Machine-learning estimates, not calculations

Within estimated HSE06, Hf at a site normally held by Zn and substitutional Be on the Zn site on neighbouring sites in zinc-blende ZnTe (remark: shallow levels aren't counted) is found to have a ε(+2/0) referenced to the valence band edge of 1.44 eV.